Source of all values: a machine-learned model estimating the named method's output, not calculations or measurements. Some random noise has been added.

Using surrogate HSE06, we find that the pair stabilization energy (energy saved by combining two neutral defects into a neutral complex) for a substitutional O atom directly beside one vanadium atom in place of a host Ge atom in Ge (Fd-3m) is 2.4 eV.
With the surrogate r2SCAN functional, the relaxed separation work for an interface holding F at a dose of 1.0e15 cm^-2 between Au(111) and MgWO4(010) (wolframite structure) (remark: not checked against measurements) works out to 0.67 J/m2.
Surrogate HSE06 predicts the trap binding energy (last interstitial only, all species neutral, positive if trapped) for an extra O atom between lattice sites attached to the vacancy-centred P2V cluster in Ge to be about 1.7 eV.
Next is Fe(110) bonded to Pt-ended delafossite-type PtCoO2(0001) with an amount of S equivalent to 1/2 ML in between (remark: this method has passed no lab check, and failed one on pairs that react), where surrogate r2SCAN+rVV10 puts the relaxed film-substrate work of separation at 3.04 J/m².
With the surrogate HSE06 functional, the interstitial-to-cluster binding energy for silicon containing one Ni atom in an interstitial position attached to a vacant site bordered by two Mg in substitutional positions (remark: all defects neutral) works out to 1.9 eV.
With exchange and correlation described by surrogate r2SCAN+rVV10, the relaxed adhesion energy (work per area to split the interface, minimized over which surface keeps the impurity) for a film of Cr(110) on Y2O3(110) (bixbyite structure) with Cl impurities at 3.8e14 cm⁻² at the interface (remark: this method failed a lab check: a work of adhesion's change between two substrates) is 0.9 J/m2.
Going by surrogate HSE06, the defect-pair binding energy (all species neutral, positive for attraction) for one Mo atom in an interstitial position in the first coordination shell of a single Sb atom replacing Sn in SnO should be about 1.4 eV.
For Se at a site normally held by Ge and the Li_Si substitutional defect on neighbouring sites in SiGe (remark: all defects neutral), we find the surrogate HSE06 pairwise binding energy to be 2.9 eV.
Property: pair stabilization energy (energy saved by combining two neutral defects into a neutral complex); system: a complex of N on the O sublattice and substitutional Sb on the O site at nearest-neighbour separation in CeO2 (Fm-3m); surrogate HSE06 value: 0.9 eV.
With surrogate r2SCAN+rVV10, the separation energy per unit area (after relaxation, impurity kept on the side that minimizes the energy) for a layer of RuAl(110) on a substrate of rock salt-type VC(110) with B impurities at 5.5e14 cm⁻² sandwiched between them (remark: this method has passed no lab check, and failed one on pairs that react) is 3.6 J/m².
With the surrogate HSE06 functional, the pair binding energy (energy of the isolated neutral defects minus that of the neutral pair) for an extra Hf atom between lattice sites adjacent to the In-on-Si substitution in silicon works out to about 1.9 eV.
The relaxed interfacial work of separation that surrogate r2SCAN assigns to a layer of Ag(001) on a substrate of VC(001) (rock salt structure) with a sheet density of 1.2e15 N atoms per cm² sandwiched between them (remark: not checked against measurements) is 0.06 J/m2.
For the nearest-neighbour pair of the Sb-on-O substitution and Nb at a site normally held by Sr in SrTiO3 (I4/mcm), we find the surrogate HSE06 binding energy (drop in energy from two distant neutral defects to one neutral pair) to be about 3.9 eV.
For a pair of adjacent defects in zinc-blende GaAs comprising a single Ag interstitial and one Be atom in place of a host Ga atom, the neutral binding energy (referenced to the two isolated neutral defects, positive if pairing is favoured) expected from surrogate HSE06 is 1.6 eV.
The surrogate r2SCAN prediction for the segregation energy per dopant atom of As substituting for Si at the NbCrN/Si(001) interface (remark: an idealized interface) is -1.3 eV.
Our surrogate HSE06 estimate of the neutral-pair binding energy (positive when the pair is more stable than its separate neutral parts) for the nearest-neighbour configuration of one Te atom in place of a host O atom and Hf occupying one Si site in α-quartz SiO2 is 0.43 eV.
For a substitutional P atom where LaCu2 meets Si(001) (remark: an idealized interface), we find the surrogate r2SCAN best-site segregation energy to be about -1.35 eV.
System: interstitial Cr at the buried interface of Sc3Si5-covered Si(001) (remark: an idealized interface); functional: surrogate r2SCAN; segregation energy (minimum dopant energy over interface sites minus its energy within the semiconductor): -2.04 eV.
